Values estimated by a neural network for known or invented materials (not calculations)

We ran ML-hybrid DFT (HSE06) on C14H14Cl4O (P-1) and found that its predicted band gap is 4.38 eV.
When a MgRh/cadmium telluride (110) stack is calculated with ML-DFT (r2SCAN), the interfacial energy σ is 0.18 J/m^2.
We ran ML-r2SCAN on a learned potential's paths on magnesium vacancy migration in orthorhombic Mg2Nb2O7 (#36) (ion charge: 2, path: the easiest) and found that its diffusion barrier is 1.61 eV.
When monoclinic LaBiS3 (#14) is calculated with ML-DFT (r2SCAN), the shear modulus is 19.3 GPa.
When triclinic Ba2ScCoBi2O8 (#2) is calculated with ML-r2SCAN+U, the predicted band gap is 1.82 eV.
When Be2TeS (I-42d) is calculated with ML-DFT (r2SCAN), the average LTC at 300 K excluding isotope scattering, from r2SCAN Boltzmann transport calculations is 41 W m-1 K-1.
We ran ML-r2SCAN with HSE06 band edges on nitrogen-site silicon in trigonal Sn3N4 (#159) (remark: further charges may be stable) and found that its (1+/0) donor level above the valence band is 1.54 eV.
When a dilute Al solute in Ag (Fm-3m) is calculated with ML-DFT (r2SCAN), the solution energy relative to the elemental solute is -0.16 eV.